Rough figures, taken from calculations and perturbed at random

[approximate HSE06] GaAs, interstitial Al, q = +1, zinc-blende: rate-limiting migration barrier (in all three dimensions) = 1.19 eV
[approximate HSE06] bixbyite In2O3, Al on In's site next to Mo on In's site: Fermi-level-dependent binding energy at the conduction band's bottom = 0.09 eV
[approximate HSE06] 4H-SiC in P63mc, fluorine atom occupying a carbon site: ε(+1/0) above the valence band maximum = 3.21 eV
[approximate HSE06] quartz-type GeO2, interstitial H beside N substituting for O: binding energy for N_O(-1) + H_i(+1) → N_O–H_i(0) = 2.85 eV
[approximate HSE06] α-Al2O3, complex of substitutional Ge on the Al sublattice and Si replacing an Al atom: 0/-2 thermodynamic level below the CBM = 1.78 eV
[approximate r2SCAN] wurtzite GaN, +1 state of the Li interstitial: diffusion barrier (along [0 0 1]) = 1.08 eV
[approximate HSE06] cubic BN, complex of Si on the B sublattice and the Si-on-B substitution at nearest-neighbour separation: binding energy with the Fermi level at mid-gap = -1.23 eV
[approximate HSE06] monoclinic HfO2 in P21/c, Ba on Hf's site next to C on O's site (remark: the host may rearrange around Ba_Hf(0)): binding energy in the neutral charge state = 5.38 eV
[approximate HSE06] AlN in P63mc, Pd_int with charge 0, wurtzite: migration barrier (within the (0 0 1) plane) = 1.28 eV
[approximate HSE06] α-quartz SiO2, Ga on Si's site next to Zr on Si's site: transition level below conduction band (0/-1) = 5.53 eV
[approximate r2SCAN] ZrN, Ta_Zr with a neighbouring V_Zr, rock-salt: hopping barrier for long-range diffusion (in all three dimensions) = 3.95 eV
[approximate HSE06] β-Ga2O3 in C2/m, nearest-neighbor pair of magnesium in place of one gallium atom and substitutional magnesium on the gallium sublattice: binding energy (positive if they attract) (between neutral defects) = 0.08 eV
[approximate HSE06] monoclinic ZrO2, nearest-neighbour pair of a single La atom replacing Zr and Mg on the Zr sublattice (remark: the host may rearrange around La_Zr–Mg_Zr(0); the host may rearrange around La_Zr–Mg_Zr(-1)): transition level above valence band (0/-1) = 1.05 eV
[approximate HSE06] LaAlO3, Cr interstitial in the +2 charge state, rhombohedral, unpaired electrons: 4: migration energy (in all three dimensions) = 2.19 eV
[approximate HSE06] hexagonal La2O3 in P-3m1, complex of substitutional N on the O site and one H atom in an interstitial position at nearest-neighbour separation: complex binding energy with E_F at the conduction band's bottom = -0.21 eV
[approximate HSE06] sphalerite ZnSe, Cl at a site normally held by Se and N at a site normally held by Se on neighbouring sites: binding energy (positive if they attract) (Cl_Se(+1) + N_Se(-1) → Cl_Se–N_Se(0)) = 0.06 eV
[approximate HSE06] HfZrO4 in Pc, Sr at a site normally held by Hf adjacent to C at a site normally held by O, an ordered alloy: -1/-2 thermodynamic level (from VBM) = 3.54 eV
[approximate HSE06] zinc-blende GaP, vacant phosphorus site beside substitutional silicon on the gallium sublattice (remark: Si_Ga–v_P can rearrange into a lower defect): 0/-1 ionization level above the VBM = 1.56 eV
[approximate r2SCAN] MoS2, interstitial Hf atoms in charge state 0, bulk 2H (remark: In r2SCAN a form with the displaced host atom further from the guest, or the host further rearranged, lies up to 0.3 eV below the lowest compact form; If the spin changes on the way, to 2 unpaired electrons, the barrier in r2SCAN could be as low as 1.14 eV): long-range migration barrier (within the (0 0 1) plane) = 1.53 eV
[approximate r2SCAN] ZrSiO4 in I41/amd, vacancy-mediated N diffusion, zircon-type, on O's site, paired with a vacancy of O, charge -1 (remark: At the highest saddle the closed shell isn't the lowest electronic state): energy barrier for diffusion (excluding formation) (in all three dimensions) = 4.01 eV
[approximate HSE06] cubic Y2O3 in Ia-3, F_O-O_i pair (remark: the host may rearrange around F_O–O_i(+2)): binding energy of the pair in charge state +2 = 0.15 eV
[approximate HSE06] wurtzite BeO in P63mc, fluorine substituting for oxygen (remark: some electrons of F_O(-3) may be the host's own): transition level above valence band (-1/-3) = 9.09 eV
[approximate HSE06] rock-salt MgO, B-on-Mg substitution immediately neighbouring substitutional Ti on the Mg site (remark: B_Mg–Ti_Mg(-2) has rearranged away from the named sites; the host may rearrange around B_Mg–Ti_Mg(-2); some electrons of B_Mg–Ti_Mg(-2) may be the host's own; B_Mg–Ti_Mg can rearrange into a lower defect; some electrons of B_Mg(-2) may be the host's own): binding energy of the pair in charge state -2 = 1.64 eV
[approximate r2SCAN] SiGe, Ag_i, q = +1, ordered zinc-blende: migration enthalpy (in all three dimensions) = 1.13 eV